Estimates, from a fitted model

Likewise, ZrNdSb2 possesses an ML-estimated thermal conductivity of 11.5 W/(m K).
Ba2.858Ca0.1Mn0.003Fe0.099Al1.94Ge3O12 is characterized by an ML-estimated heat conductivity of 1.84 W/(m K).
> what's the room-temperature ML-estimated heat conductivity of Cr2.85Mn0.15As2 [C2/m]?
2.71 W/(m K)
KSc(WO4)2 has an ML-estimated thermal conductivity of approximately 0.0159 W/(cm K).
NiSb3 has an ML-estimated thermal conductivity λ that is 19 W/(m K).
fwiw the ML-estimated total thermal conductivity of Ag5RhPr is 25.1 W/(m K)
Here, Ag2SeS3 has an ML-estimated thermal conductivity of 0.93 W/(m K).
Example 2.3. Mn0.5Fe0.5CO3 has an ML-estimated heat conductivity of 4.1 W m⁻¹ K⁻¹.
Per our discussion, In6Rh3Fe has an ML-estimated thermal conductivity of 11.4 W/(m K).
The ML-estimated thermal conductivity of Zn0.38Mg0.62Se (room temperature) is 3.42 W/(m K).
The ML-estimated total thermal conductivity of monoclinic V2PbH4O9 [P21/c] is 1.87 W/mK.
The tabulated ML-estimated total thermal conductivity of SrSe3 is 2.0 W/(m K).